* boron phosphorus oxynitride glass (B0.57P0.43O1.287N0.429): ML-r2SCAN+rVV10 (remark: a learned potential made the glass) mass density 2.29 g/cm3
* Hf0.64Ba0.36O1.64 glass: ML-r2SCAN+rVV10 (remark: a learned potential made the glass) mass density 7.56 g/cm3
* amorphous Hf52Si27Sr11La10 oxide: ML-r2SCAN+rVV10 (remark: a learned potential made the glass) mass density 6.61 g/cm3
* Ge0.47S0.44Al0.09 glass: ML-r2SCAN+rVV10 (remark: a learned potential made the glass) mass density 3.68 g/cm3
* amorphous As56Sn29P15 oxide: ML-r2SCAN+rVV10 (remark: a learned potential made the glass) mass density 4.45 g/cm3
* Fe0.39P0.31B0.2Si0.1 glass: ML-r²SCAN (remark: a learned potential made the glass) mass density 5.46 g/cm3
* Ta0.7Ti0.2Ge0.1O2.35 glass: ML-r2SCAN+rVV10 (remark: a learned potential made the glass) mass density 6.62 g/cm3
* P14Se12Te74 glass: ML-r2SCAN+rVV10 (remark: a learned potential made the glass) mass density 5.29 g/cm3